Values estimated by a neural network for real and hypothetical materials.

ML-r2SCAN+rVV10 predicts that Gd8Al4Ge3Bi7 in No. 148 has an αV/3 at 300 K of 11.5 10⁻⁶/K.
ML-r2SCAN gives amorphous W63Al26Zr11 oxynitride with 29% N (remark: a learned potential made the glass) a static relative permittivity of 14.0.
ML-r2SCAN gives the (110) face of TbNiBi in No. 216 a surface formation energy of 1.22 J/m².
an ML model of the study of adsorption in HSE06 (starting from r2SCAN's structures) gives the (110) surface of Y12Co6Ni in Im-3 a hybrid-DFT (HSE06) adsorption energy for *S of -3.60 eV.
ML-r2SCAN with HSE06 band edges gives K on Ba's site in BaSi2O2N2 in Pbcn (in the growth that favours it most) (remark: further charges may be stable) an energy of defect formation with the Fermi level at the gap centre of 0.61 eV.
ML-r2SCAN+U gives Y11GeW12O48 in No. 1 a hole effective mass mp* of 12.7 m_e.
ML-r2SCAN gives non-crystalline HfO2-La2O3-Ta2O5-SiO2 (18.7 mol% La2O3, 11.6 mol% SiO2 and 10.3 mol% Ta2O5, balance HfO2) (remark: a learned potential made the glass) a static relative permittivity of 19.1.
ML-r2SCAN on a learned potential's paths predicts that S vacancy (V_S) diffusion in SrS in No. 58 (ion charge: -2, path: the easiest) has a diffusion energy barrier of 1.48 eV.
ML-r2SCAN gives Hf14Mg8Zn3Ga9Ag in No. 10 a rigidity modulus of 57 GPa.
ML-r2SCAN+rVV10 gives the (130) face of ordered Rb0.5Li0.5Cl in No. 63 a surface formation energy of 0.29 J/m².
ML-r2SCAN predicts that 4H-SiC(0001) with a PtSn overlayer has an interface energy per unit area of 1.38 J/m².
ML-r2SCAN+rVV10 gives the (310) face of ordered MgTe0.25S0.75 in No. 215 a surface formation energy of 0.82 J/m².
ML-r2SCAN gives NaMg2IO6 in Pnnm an estimated E_gap of 3.25 eV.
ML-r2SCAN gives GaN(10-10) with a HfRh3 overlayer an interface energy per unit area of 1.47 J/m².
ML-DD-RSH-CAM gives a Sc antisite on the Cu site (Sc_Cu) in CuScS2 in No. 156 (remark: further charges may be stable) a (0/−1) level relative to the valence band maximum of 2.25 eV.
ML-r2SCAN+rVV10 predicts that Co20NbSe42 in No. 147 has an estimated E_gap of 0.00 eV.
ML-HSE06 predicts that non-crystalline Ge39Te28Se20Sb13 (remark: a learned potential made the glass) has an estimated E_gap (excl. tail states) of 1.36 eV.
ML-r2SCAN gives ordered Sc4I0.5Br0.5N3 in No. 194 a rigidity modulus of 97 GPa.
an ML model of a dielectric-dependent hybrid + spin-orbit coupling predicts that the β-AlIn0.5Ga0.5O3/β-Al1.5In0.25Ga0.25O3 interface, (010) orientation, at the in-plane lattice constant of β-Al0.75In0.5Ga0.75O3 (remark: this method failed a lab check) has a conduction band offset (β-Al1.5In0.25Ga0.25O3 relative to β-AlIn0.5Ga0.5O3) of 0.85 eV.
ML-r2SCAN predicts that the (10-1) face of Li2VC2 in No. 15 has an electron work function of 2.83 eV.
ML-r2SCAN+rVV10 with HSE06 band edges gives PdTe2/ML WSSe (Se side down) (remark: this method failed a lab check) an electron Schottky barrier of 1.37 eV.
an ML model of a dielectric-dependent hybrid + spin-orbit coupling gives the SrSnO3/LaScO3 interface, (001) orientation, at the in-plane lattice constant of La0.5Y0.5ScO3 (remark: this method failed a lab check) a conduction band offset (LaScO3 relative to SrSnO3) of 2.49 eV.
ML-r2SCAN+U, with HSE06's ε∞ gives LiCu2GaSn2O8 in No. 2 a static εr of 11.4.
ML-r2SCAN+rVV10 predicts that the (10-12) face of BAs in No. 186 has an ionisation energy of 5.13 eV.